## tetragonal MgGeP2 (I-42d, no. 122), Au incorporated on the Mg sublattice (AuMg)
ML-r²SCAN with HSE06 band edges results
remark: further charges may be stable
E(0/1-) - E_VBM: 0.65 eV

## monoclinic Cu2MgSiTeSe3 (Cm, no. 8), Al incorporated on the Si sublattice (AlSi)
ML-HSE06 hybrid DFT results
remark: further charges may be stable
E(0/1-) - E_VBM: 0.06 eV

## triclinic Fe4Ti2O9 (P-1, no. 2), Ti vacancy defect (VTi)
ML-r²SCAN with HSE06 band edges results
remark: further charges may be stable
E(0/1-) - E_VBM: 0.73 eV

## monoclinic Zn6H3Cl2OTl (P21/c, no. 14), O vacancy defect (VO)
ML-HSE06 hybrid DFT results
remark: further charges may be stable
E(0/1-) - E_VBM: 2.04 eV

## InAl2Sb3 (Cc), Bi on In's site
ML-r²SCAN+rVV10 with HSE06 band edges results
remark: further charges may be stable
E(0/1-) - E_VBM: 1.43 eV

## monoclinic MgWO4 (Pm, no. 6), Nb incorporated on the W sublattice (NbW)
ML-HSE06 hybrid DFT results
remark: further charges may be stable
E(0/1-) - E_VBM: 0.91 eV

## monoclinic SrCd2Cu4Sn2O12 (Cc, no. 9), O vacancy defect (VO)
ML-DD-RSH-CAM results
remark: further charges may be stable
E(0/1-) - E_VBM: 1.75 eV

## tetragonal Ag2ZnGeS4 (I-4, no. 82), N incorporated on the S sublattice (NS)
ML-HSE06 hybrid DFT results
remark: further charges may be stable
E(0/1-) - E_VBM: 0.60 eV

## CuBeAlSe3 (Cm), Se vacancy
ML-r²SCAN with HSE06 band edges results
remark: further charges may be stable
E(0/1-) - E_VBM: 1.45 eV

## monoclinic Ag2CdSiTeSe3 (Cm, no. 8), In incorporated on the Cd sublattice (InCd)
ML-r²SCAN+rVV10 with HSE06 band edges results
remark: further charges may be stable
E(0/1-) - E_VBM: 1.16 eV

## triclinic PbCuAsO4 (P-1, no. 2), Pb self-interstitial (Pb_i)
ML-r²SCAN with HSE06 band edges results
remark: further charges may be stable
E(0/1-) - E_VBM: 2.36 eV

## trigonal Te (P3121, no. 152), N substitutional (NTe)
ML-r²SCAN+rVV10 with HSE06 band edges results
remark: further charges may be stable
E(0/1-) - E_VBM: 0.01 eV

## calcium ferrite-type SrSc2O4, Mg incorporated on the Sc sublattice (MgSc)
ML-r²SCAN with HSE06 band edges results
remark: further charges may be stable
E(0/1-) - E_VBM: 0.92 eV

## monoclinic NH4Bi(C2O4)(SO4)·H2O (P21/c, no. 14), H vacancy defect (VH)
ML-r²SCAN+rVV10 with HSE06 band edges results
remark: further charges may be stable
E(0/1-) - E_VBM: 1.80 eV

## tetragonal CdAu2O4 (I41/a, no. 88), C incorporated on the O sublattice (CO)
ML-r²SCAN with HSE06 band edges results
remark: further charges may be stable
E(0/1-) - E_VBM: 2.23 eV

## monoclinic Ca3Ge2As4 (P21/c, no. 14), C incorporated on the As sublattice (CAs)
ML-HSE06 hybrid DFT results
remark: further charges may be stable
E(0/1-) - E_VBM: 0.02 eV

## cubic In2O3 (Ia-3, no. 206), Ni incorporated on the In sublattice (NiIn)
ML-HSE06 hybrid DFT results
remark: further charges may be stable
E(0/1-) - E_VBM: 1.46 eV

## orthorhombic Rb2Pt(CN)4 (Imma, no. 74), H in an interstitial position (H_i)
ML-DD-RSH-CAM results
remark: further charges may be stable
E(0/1-) - E_VBM: 4.72 eV

## monoclinic Li3TaO4 (C2/c, no. 15), F incorporated on the O sublattice (FO)
ML-HSE06 hybrid DFT results
remark: further charges may be stable
E(0/1-) - E_VBM: 5.36 eV

## rhombohedral RbPt2S3 (R-3m, no. 166), H in an interstitial position (H_i)
ML-r²SCAN with HSE06 band edges results
remark: further charges may be stable
E(0/1-) - E_VBM: 1.68 eV

## monoclinic K3La2As3 (P21/m, no. 11), Mg incorporated on the La sublattice (MgLa)
ML-r²SCAN+rVV10 with HSE06 band edges results
remark: further charges may be stable
E(0/1-) - E_VBM: 0.31 eV

## SnV2O7 (Pa-3), V on Sn's site
ML-HSE06 hybrid DFT results
remark: further charges may be stable
E(0/1-) - E_VBM: 2.93 eV

## orthorhombic ScInS3 (Cmc21, no. 36), Zn incorporated on the In sublattice (ZnIn)
ML-r²SCAN+rVV10 with HSE06 band edges results
remark: further charges may be stable
E(0/1-) - E_VBM: 0.27 eV

## monoclinic Cu3POSe3 (Cm, no. 8), As incorporated on the Se sublattice (AsSe)
ML-r²SCAN with HSE06 band edges results
remark: further charges may be stable
E(0/1-) - E_VBM: 0.17 eV